Estimates for ideal, clean interfaces

At the ML-predicted r2SCAN+rVV10 level, a K2Se3(010)/SrO2(001) stack shows a work per unit area to separate the interface into two free surfaces of 0.39 J m-2.
At the ML-predicted r2SCAN+rVV10 level, Li(110) on a B-terminated CuAl2-type W2B(001) substrate (remark: this method has passed no lab check, and failed one on pairs that react) shows a reversible work per unit area to separate the interface into two free surfaces of 2.49 J m-2.
According to ML-predicted r2SCAN+rVV10, I41/amd Sn(110) on F-43m BeSe(110) (remark: this method failed a lab check: work of separation) has a work per unit area to separate the interface into two free surfaces of 0.4 J m-2.
According to ML-predicted r2SCAN+rVV10, Hf(0001) on a ZrO2(001) (baddeleyite type) substrate (remark: this method failed a lab check: a work of adhesion's change between two substrates) has a reversible work per unit area to separate the interface into two free surfaces of 2.78 J m-2.